Cs$_2$CaP$_2$S$_6$ (P2$_1$/c) / ML-r2SCAN / ε$_{elec}$ from r2SCAN: 3.80
Si(111) with a ScAs overlayer / ML-r2SCAN / specific interface energy γ$_i$: 0.85 J m-2
melt-quenched amorphous YTeS (atomic ratio Y:Te:S = 13:16:71) / ML-r2SCAN with HSE06's shift (remark: a learned potential made the glass; this method failed a lab check) / estimated E$_{Tauc}$: 1.39 eV
melt-quenched amorphous GeSbTeSe (atomic ratio Ge:Sb:Te:Se = 17:53:12:18) / ML-r2SCAN+rVV10 (remark: a learned potential made the glass) / formation energy E$_f$: 0.04 eV atom⁻¹
AgCuF$_3$ (C2/c) / ML-r2SCAN / static k value: 8.5
CrCuBi$_4$S$_3$O$_{15}$(001) (P2$_1$2$_1$2$_1$), from the bulk band edges / ML-r2SCAN+U / ionization potential (IP): 6.06 eV
CaCrTeO$_6$ (Cc) / ML-r2SCAN+U (remark: without LO-TO splitting) / top zone-centre optical mode: 749 cm-1
BiI$_3$ (bismuth triiodide) (R$\bar{3}$), Te dopant on an I site / ML-r2SCAN+rVV10 with HSE06 band edges (remark: further charges may be stable) / (0/-1) CTL above the VBM: 1.04 eV
melt-quenched amorphous Bi$_{15.8}$Sn$_{13.7}$Si$_{6.5}$O$_{64}$ / ML-r2SCAN with HSE06's shift (remark: a learned potential made the glass; this method failed a lab check) / estimated E$_{Tauc}$: 3.47 eV
Sr$_5$Ga$_6$O$_{14}$ (P2$_1$/c), Y dopant on a Sr site / ML-HSE06 (remark: further charges may be stable) / (+1/0) CTL above the VBM: 4.77 eV
TiSb on Si(001), with segregated Hf / ML-r2SCAN with HSE06 band edges (remark: this method failed a lab check) / n-type SBH: 0.26 eV
Gd2CdO4 (Pnma), (011) surface / ML-r2SCAN / surface energy γ: 0.94 J m-2
Ta$_{12}$C$_5$N(01$\bar{1}$1) (P3m1) / ML-BEEF-vdW, on RPBE's structures / BEEF-vdW oxygen adsorption energy E$_{ads}$: -2.86 eV
PbSb2S4 (Cm) / ML-DD-r2SCANH with spin-orbit coupling / estimated E$_{gap}$: 1.08 eV
MgRhSb(100) (F$\bar{4}$3m) / ML-RPBE / energy of hydrogen adsorption with the revised Perdew–Burke–Ernzerhof (RPBE) functional: -0.17 eV
fcc strontium, dilute Mn solute / ML-r2SCAN / solution enthalpy referenced to the pure solute element: 0.96 eV
β-W(111) deposited on TeO$_2$(100) / ML-r2SCAN+rVV10 with HSE06 band edges (remark: this method failed a lab check) / n-type SBH: 1.70 eV
In$_4$PO$_4$(101) (C2/m) / ML-r2SCAN+rVV10 / surface energy γ: 0.58 J m-2
Li$_4$SnO$_4$ (P$\bar{1}$), Sn antisite on the Li site / ML-HSE06 (remark: further charges may be stable) / (+1/0) CTL above the VBM: 4.10 eV
melt-quenched amorphous Si–Y–O–N (32.4 at.% Si, 3.6 at.% Y, 51.9 at.% O and 12.2 at.% N) / ML-r2SCAN with HSE06's shift (remark: a learned potential made the glass; this method failed a lab check) / estimated E$_{Tauc}$: 5.52 eV
Ba$_2$CaMgSi$_2$O$_8$(11$\bar{2}$0) (P$\bar{3}$m1) / ML-r2SCAN / ionization potential (IP): 5.92 eV
GaP (gallium phosphide) (P6$_3$mc), (21$\bar{3}$0) face, from the bulk band edges / ML-HSE06 / ionization potential (IP): 5.59 eV
P63/mmc AgAlO2(10-10) on C2/c Bi2Se3O10(100) / ML-r2SCAN+rVV10 (remark: this method failed a lab check) / ideal work of separation: 0.52 J m-2
LiAlSnSiN$_4$ (I$\bar{4}$), neutral N vacancy, N-rich / ML-r2SCAN / defect formation energy: 3.64 eV
Y$_2$PbS(001) (I4$_1$/amd) / ML-r2SCAN+rVV10 / surface energy γ: 0.76 J m-2
MoAl5 on InAs(001) / ML-r2SCAN with HSE06 band edges (remark: this method failed a lab check) / n-type SBH: -0.50 eV
SbCoO(AsO$_4$) (P$\bar{1}$) / ML-r2SCAN+U and HSE06 / static k value: 11.4
Rb$_3$Ta$_2$Si$_2$Ge$_3$ (P$\bar{3}$) / ML-HSE06 / estimated E$_{gap}$: 0.00 eV
K$_3$NaTa$_4$O$_{12}$ (R3m) / ML-HSE06 / estimated E$_{gap}$: 3.76 eV
melt-quenched amorphous Ti$_{21}$Ge$_{12.3}$O$_{66.7}$ / ML-r2SCAN with HSE06's shift (remark: a learned potential made the glass; this method failed a lab check) / estimated E$_{Tauc}$: 4.27 eV
Fr$_2$InBr$_5$(001) (I4mm), from the bulk band edges / ML-HSE06 / ionization potential (IP): 6.50 eV
YGa$_{0.75}$Sc$_{0.25}$O$_3$/LaAl$_{0.75}$Ga$_{0.25}$O$_3$ on a (001) YGa$_{0.75}$Sc$_{0.25}$O$_3$ substrate / an ML model of a dielectric-dependent hybrid + spin-orbit coupling (remark: this method failed a lab check) / conduction band offset ΔE$_c$ (positive if lower in YGa$_{0.75}$Sc$_{0.25}$O$_3$): -0.69 eV